Surrogate-model predictions

Crystal, Functional, Remark, Work of separation [J/m²]
orthorhombic YGe(111) grown on body-centered tetragonal In(101), ML-predicted r2SCAN+rVV10, -, 1.32
cubic Ir(100) grown on rock-salt ThP(100), ML-predicted r2SCAN+rVV10, -, 4.09
hexagonal WC(101̄0) grown on tetragonal Nb₃B₂(100), ML-predicted r2SCAN+rVV10, -, 5.29
tetragonal Ti₂N(110) grown on cubic ErSb(100), ML-predicted r2SCAN+rVV10, -, 2.45
fcc Pb(100) grown on cubic Pd₃Sn(110), ML-predicted r2SCAN+rVV10, -, 2.4
I4/mmm Bi2O2Te(103) on F-43m ZnSe(110), ML-predicted r2SCAN+rVV10, -, 0.51
rhombohedral GeTe(112̄0) grown on tetragonal Li₂CN₂(101), ML-predicted r2SCAN+rVV10, -, 0.32
orthorhombic Zr₂Se(100) grown on orthorhombic ZrSi(010), ML-predicted r2SCAN+rVV10, -, 1.82
orthorhombic ZrSi(111) grown on orthorhombic Pd₇Se₄(100), ML-predicted r2SCAN+rVV10, -, 2.81
body-centered tetragonal In(001) grown on C40 TaGe₂(101̄0), ML-predicted r2SCAN+rVV10, -, 1.85
Pnma TiSi(210) on P-31c Ti6O(10-10), ML-predicted r2SCAN+rVV10, -, 3.58
cubic ScSb(100) grown on C40 TaGe₂(101̄0), ML-predicted r2SCAN+rVV10, -, 1.64
CaCu5-type YCo₅(112̄1) grown on SiC(110) [F4̄3m], ML-predicted r2SCAN+rVV10, this method failed a lab check: work of separation, 3.65
orthorhombic As₂SO₆(001) grown on orthorhombic BaGeO₃(001), ML-predicted r2SCAN+rVV10, -, 0.48
Fm-3m KCl(100) on Fdd2 Ba3P4(100), ML-predicted r2SCAN+rVV10, -, 0.28
orthorhombic CaSO₄(010) grown on sillenite Bi₁₂GeO₂₀(100), ML-predicted r2SCAN+rVV10, -, 0.46
cubic TaC(100) grown on monoclinic TaTe₂(201̄), ML-predicted r2SCAN+rVV10, -, 0.99
chalcopyrite CuAlTe₂(001) grown on tetragonal TmOI(001), ML-predicted r2SCAN+rVV10, -, 0.14
tetragonal Zr₃GeO₈(001) grown on rhombohedral BaTiF₆(101̄0), ML-predicted r2SCAN+rVV10, -, 1.13
hexagonal Zr(0001) grown on monoclinic Ag₂SiS₃(001), ML-predicted r2SCAN+rVV10, this method failed a lab check: work of separation, 2.16
fcc Pd(110) grown on PbFCl-type NdSF(001), ML-predicted r2SCAN+rVV10, this method failed a lab check: work of separation, 1.93
cubic TiN(100) grown on cubic Cu₃NbS₄(100), ML-predicted r2SCAN+rVV10, this method failed a lab check: work of separation, 0.95
P4/mbm Nb3B2(100) on P63/mmc InGaO3(10-10), ML-predicted r2SCAN+rVV10, this method failed a lab check: work of separation, 2.83
trigonal Ti₃O(101̄0) grown on α-B₆O(101̄1), ML-predicted r2SCAN+rVV10, this method failed a lab check: work of separation, 3.9